These calculated values have been blurred a little, so none is exact

indium gallium zinc oxide [P2/m], nearest-neighbor Ga$_\text{Zn}$–V$_\text{In}$ pair, an ordered alloy
functional: approximate HSE
remark: Ga_Zn–v_In(+2) can rearrange into a lower defect; the host may rearrange around Ga_Zn–v_In(+2); a lower state of Ga_Zn–v_In(+2) may be missing; Ga_Zn–v_In can rearrange into a lower defect; the host may rearrange around v_In(0)
binding energy (positive if they attract) (Ga_Zn(+1) + v_In(0) + h⁺ → Ga_Zn–v_In(+2)): -0.1 eV

wurtzite GaN [P63mc], Si on Ga's site next to interstitial H
functional: approximate HSE
binding energy (positive if they attract) (Si_Ga(+1) + H_i(+1) → Si_Ga–H_i(+2)): -0.6 eV

elemental silicon, nearest-neighbor N$_\text{i}$–N$_\text{i}$ pair
functional: approximate HSE
binding energy (positive if they attract) (N_i(0) + N_i(0) → N_i–N_i(0)): 3.97 eV

gallium(III) arsenide, nearest-neighbor Cu$_\text{Ga}$–Si$_\text{Ga}$ pair
functional: approximate HSE
binding energy (positive if they attract) (Cu_Ga(-2) + Si_Ga(+1) → Cu_Ga–Si_Ga(-1)): 0.79 eV

baddeleyite-type hafnium dioxide, nearest-neighbor In$_\text{Hf}$–Sr$_\text{Hf}$ pair
functional: approximate HSE
remark: the host may rearrange around In_Hf–Sr_Hf(0); the host may rearrange around Sr_Hf(+1)
binding energy (positive if they attract) (In_Hf(-1) + Sr_Hf(+1) → In_Hf–Sr_Hf(0)): 0.45 eV

bixbyite In2O3 [Ia-3], W on In's site next to Zr on In's site
functional: approximate HSE
binding energy (positive if they attract) (between neutral defects): -0.08 eV

alpha-aluminium oxide, nearest-neighbor Ga$_\text{Al}$–Cu$_\text{i}$ pair
functional: approximate HSE
binding energy (positive if they attract) (Fermi level at the valence band's top): 0.08 eV

gallium(III) antimonide, nearest-neighbor Zn$_\text{Ga}$–Zn$_\text{Ga}$ pair
functional: approximate HSE
binding energy (positive if they attract) (between neutral defects): 0.01 eV

2H-molybdenum(IV) sulfide, nearest-neighbor C$_\text{S}$–V$_\text{S}$ pair
functional: approximate HSE
binding energy (positive if they attract) (C_S(0) + v_S(0) → C_S–v_S(0)): 1.42 eV

alpha-quartz silicon dioxide, nearest-neighbor F$_\text{O}$–V$_\text{O}$ pair
functional: approximate HSE
binding energy (positive if they attract) (Fermi level at mid-gap): 0.09 eV

monoclinic zirconium oxide [P2$_1$/c], nearest-neighbor Nb$_\text{Zr}$–Y$_\text{Zr}$ pair
functional: approximate HSE
binding energy (positive if they attract) (Fermi level at mid-gap): 0.33 eV

2H-tungsten disulphide [P6$_3$/mmc], nearest-neighbor Cl$_\text{S}$–Re$_\text{W}$ pair
functional: approximate HSE
remark: the donor level of Re_W is probably too deep
binding energy (positive if they attract) (Cl_S(+1) + Re_W(0) → Cl_S–Re_W(+1)): 0.39 eV